ML estimates for known or invented materials (not first-principles results).

Compound, Symmetry, Case, Theory, Remark, Result
Cr3Fe, "Pm-3m, #221", -, ML-r2SCAN, -, average linear thermal expansivity at T = 300 K 12.1 10⁻⁶/K
MoSSe monolayer (Se side down)/Ir(110) interface, -, -, ML-r2SCAN+rVV10, -, work of adhesion W_adh for rigid separation 1.68 J m-2
La6Sc9Ga5Ni10, P21/m, -, ML-r2SCAN, -, predicted bandgap 0.00 eV
Ge2N7Sr5, "P-1, #2", O(N), ML-r2SCAN with HSE06 band edges, further charges may be stable, (+1/0) level relative to the valence band maximum 1.33 eV
Cu7Ni4Zn, "P-1, #2", -, ML-r2SCAN, -, K_0 179 GPa
"cubic ScPt3(100)/cubic RbF(100) stack, coincidence cell 2", -, -, ML-r2SCAN+rVV10, this method failed a lab check, separation work 0.77 J m-2
"rhombohedral Y6WO12(10-11) covered by orthorhombic BiTaO4(010), coincidence cell 3", -, -, ML-r2SCAN+rVV10 with HSE06 band edges, -, band offset VBM(BiTaO4) − VBM(Y6WO12) 0.39 eV
MgNi5P2(100) surface, "Immm, #71", -, ML-r2SCAN, -, surface energy 1.57 J m-2
AgGaO4Zn2, "I-42m, #121", N(O), ML-r2SCAN with HSE06 band edges, further charges may be stable, (+1/0) level relative to the valence band maximum 0.28 eV
Ag2CrS4Sc, "P-1, #2", -, ML-G0W0 with spin-orbit coupling, -, predicted bandgap 1.96 eV
Ga2Zn(111) surface, "Fm-3m, #225", -, ML-PBEsol, -, workfunction 4.20 eV
Al4Co(100) surface, "I4/mmm, #139", -, ML-r2SCAN, -, surface energy 1.27 J m-2
Au2ScCrO4, P-3m1, -, ML-r2SCAN+U, -, predicted bandgap 1.54 eV
RbOH·H2O, "Cmc21, #36", -, ML-r2SCAN, -, static dielectric constant ε_0 6.46
AgCoTa4, "P4/mcc, #124", -, ML-r2SCAN, -, shear modulus G 75 GPa
K6O9W2, "Fm-3m, #225", -, ML-r2SCAN+rVV10, -, K_0 31.0 GPa